These calculated values have been blurred a little, so none is exact

monoclinic HfO2, single Zr atom replacing Hf in the first coordination shell of a single C atom replacing O
functional: approximate HSE06
transition level above valence band (+4/+3): 2.88 eV